Surrogate-model predictions

* film of P6₃/mmc Ho(0001) on P6₃/mmc MnAs(10-10): ML-predicted r²SCAN+rVV10 separation work 2.88 J m⁻²
* film of P4/nmm PbClF(001) on P2₁/c LaVO₄(010): ML-predicted r²SCAN+rVV10 separation work 0.46 J m⁻²
* film of P6₃/mmc Re(10-10) on P2₁2₁2 Pd₇Se₄(010): ML-predicted r²SCAN+rVV10 separation work 3.23 J m⁻²
* P6/mmm ZrB2(0001) on Pm-3m VIr3(111): ML-predicted r²SCAN+rVV10 separation work 6.17 J m⁻²
* film of Fm-3m ThN(100) on P6₄22 TaSi₂(10-11): ML-predicted r²SCAN+rVV10 separation work 2.19 J m⁻²
* film of Fm-3m CaF₂(111) on I4/mmm Na₂HgO₂(001): ML-predicted r²SCAN+rVV10 separation work 0.41 J m⁻²
* film of Im-3m W(111) on Fm-3m Na₂S(111): ML-predicted r²SCAN+rVV10 (remark: this method failed a lab check: work of separation) separation work 1.59 J m⁻²
* Cmcm Sr3Sn2O7(100) on F-43m CdS(100): ML-predicted r²SCAN+rVV10 separation work 0.95 J m⁻²
* film of I-42m V₃S(100) on F-43m InSb(100): ML-predicted r²SCAN+rVV10 (remark: this method failed a lab check: work of separation) separation work 2.28 J m⁻²
* film of Pm-3m Ti₃AlN(110) on Pm-3m SrZrO₃(110): ML-predicted r²SCAN+rVV10 (remark: this method failed a lab check: work of separation) separation work 2.59 J m⁻²
* Pm-3m PrCd(111) on Im-3m Li(111): ML-predicted r²SCAN+rVV10 separation work 1.23 J m⁻²
* AgMg(110) on a HfGeO₄(001) substrate: ML-predicted r²SCAN+rVV10 (remark: this method failed a lab check: a work of adhesion's change between two substrates) ideal work of separation (W_sep) 1.52 J m⁻²
* Fm-3m Au(110) on P42/mnm MoO2(100): ML-predicted r²SCAN+rVV10 separation work 0.74 J m⁻²
* Ca(111) on a V-terminated V₃Si(001) substrate: ML-predicted r²SCAN+rVV10 (remark: this method has passed no lab check, and failed one on pairs that react) ideal work of separation (W_sep) 2.12 J m⁻²
* Pn-3m Ag2O(110) on Pn-3m SiC2N4(110): ML-predicted r²SCAN+rVV10 separation work 0.52 J m⁻²
* film of P4₂/mnm RuO₂(100) on P6₃/mmc BN(0001): ML-predicted r²SCAN+rVV10 (remark: this method failed a lab check: work of separation) separation work 0.33 J m⁻²
* film of Pmmn Cu₃Al(021) on P4/mmm Sr₂Nb₅O₉(001): ML-predicted r²SCAN+rVV10 separation work 1.5 J m⁻²
* film of R-3m Bi₄Se₃(0001) on Immm V₃B₄(001): ML-predicted r²SCAN+rVV10 separation work 2.19 J m⁻²
* R-3m As(0001) on Im-3m Mo(111): ML-predicted r²SCAN+rVV10 separation work 2.87 J m⁻²
* C2/c Pd5B2(100) on Pca21 ZrO2(110): ML-predicted r²SCAN+rVV10 (remark: this method failed a lab check: work of separation) separation work 1.64 J m⁻²
* Pnma SrCaGe(100) on Pnnm FeSe2(010): ML-predicted r²SCAN+rVV10 separation work 1.74 J m⁻²
* film of P6/mmm ScB₂(0001) on Cmce CoGe₂(110): ML-predicted r²SCAN+rVV10 separation work 4.28 J m⁻²
* film of I4/mcm Zr₂Ni(110) on Pm-3m YbHg(111): ML-predicted r²SCAN+rVV10 separation work 2.94 J m⁻²
* film of P6₃/mmc Ti(10-11) on P-31c Ti₆O(0001): ML-predicted r²SCAN+rVV10 separation work 4.51 J m⁻²